Surrogate-model predictions

Fd-3m LaRu2(100) on Fm-3m NaCl(110) / ML-r2SCAN+rVV10 (remark: this method failed a lab check: work of separation) / work of separation (WoS): 0.71 J/m²